# Properties predicted by machine learning for possibly hypothetical materials (not simulated directly)

monoclinic Mn3B7O13Br in P2/c by ML-r²SCAN+U and HSE06 → ionic dielectric constant 6
monoclinic Sn3Ag4GeAs4S16 in Cm, 300 K by ML-r²SCAN+rVV10 → 90% thermal conductivity accumulation frequency 88 cm-1